Estimates, from a fitted model

ML-estimated forbidden gap [eV]:
NaLu(SiS3)2 is 3.3
CsPrHgTe3 (space group Cmcm, #63) is 1.7
Y0.01Bi0.99F3 is 4.2
KHf2SbS6 is 1.8
As1.8P0.2O3 is 4.2
Na0.92Li0.08N3 is 4.9
Na2.55Cu0.45S4 is 1.8
Hf0.67Ti0.33Se2 (space group P-3m1, #164) is 0.42
MgYCuTe3 is 1.3
B6N is 2.5
LiInGe2Se6 is 2.2
Mg0.94Zn0.06TiO3 is 4.1
GaTe0.64Se0.36 is 1.6
BeSe0.5Te0.5 is 3.1
Cs3.94Rb0.06PbBr6 is 3.9
Cr0.97In0.03PS4 is 1.4